compound & space group & functional & birefringence in the long-wavelength limit \\
\hline
Rb₄Sn₇S₁₆ & R3m, #160 & ML-r²SCAN shifted to the HSE06 gap & 0.041 \\